The following values are all machine-learning estimates of the named functional's results, rather than calculations or measurements. Some random noise has been added.

We report the ML-r2SCAN+rVV10 interfacial work of separation for a layer of Cu(001) on a substrate of ruthenium diboride-structured RuB$_{2}$(110) with 5.7 atoms/nm² of Cl sandwiched between them (remark: this method has passed no lab check, and failed one on pairs that react) as about 0.7 J/m².
For Ta on Ga's site next to interstitial Pt in zinc-blende GaSb (F-43m), the ML-HSE06 hybrid DFT complex binding energy for neutral defects (energy cost of separating the pair) is 1.3 eV.
The ML-HSE06 hybrid DFT functional places the binding energy (positive if bound) for neutral defects for P on Si's site next to W on Ge's site in zinc-blende SiGe (F-43m, an ordered alloy) at about 1.9 eV.
We consider a Li–vacancy defect pair (Li_i–v_Ge) in zincblende SiGe (long-range-ordered alloy), for which the ML-HSE06 hybrid DFT binding energy E_b (neutral defects, positive if bound) is 1.2 eV.
The binding energy (positive if they attract) (between neutral defects) that ML-HSE06 hybrid DFT assigns to a nitrogen substitutional on oxygen complexed with a gold substitutional on silicon (N_O–Au_Si) in zircon-type ZrSiO4 is about 1.6 eV.
